Crystal, Method, Free energy of solute segregation to grain boundaries [eV]
Pt(Tl) alloy at 450 K, ML-r2SCAN, -0.48
Pt(K) alloy at 550 K, ML-r2SCAN, -1.32
Ta(Cr) alloy at 900 K, ML-r2SCAN, -0.61
Ta(Cd) alloy at 900 K, ML-r2SCAN, -0.40
Ta(Li) alloy at 400 K, ML-r2SCAN, -0.86
Ti(O) alloy at 900 K, ML-r2SCAN, -0.07
Al(Mg) alloy at 450 K, ML-r2SCAN, -0.34
Ti(Pt) alloy at 450 K, ML-r2SCAN, -0.43